IrNb5 [P-3m1] was studied in ML-r²SCAN+rVV10, where its predicted band gap equals 0.00 eV.
tetragonal MnCr6Co6N5 [P4mm, #99] was studied in ML-HSE06, where its predicted band gap equals 0.00 eV.
Within ML-r²SCAN+rVV10, the (20-21) surface of PbSb3 [P321] is found to have a surface energy of 0.46 J/m2.
Within ML-r²SCAN, amorphous 67.8GeO2–13La2O3–19.2SiO2 (mol%) (remark: a learned potential made the glass) is found to have a static dielectric constant ε0 of 10.2.